Estimated by a model fitted to DFT

m-HfO₂, Li_Hf–S_O by estimated HSE06 → binding energy for (Li_Hf–S_O)⁺⁵ from Li_Hf⁻¹ + S_O⁺⁶ (energy cost of separating the pair) 6.14 eV
bixbyite In₂O₃ in Ia3̄, S_O–Naᵢ by estimated HSE06 → binding energy for (S_O–Naᵢ)⁺¹ from S_O⁰ + Naᵢ⁺¹ (energy cost of separating the pair) 0.06 eV
wurtzite GaN, F_N–Ta_Ga by ML-predicted HSE06 → binding energy for neutral pair from neutral constituents (energy cost of separating the pair) 0.97 eV
rhombohedral perovskite LaAlO₃, As_O–Sn_Al by ML-predicted HSE06 → binding energy for (As_O–Sn_Al)⁺² from As_O⁺¹ + Sn_Al⁺¹ (energy cost of separating the pair) 0.11 eV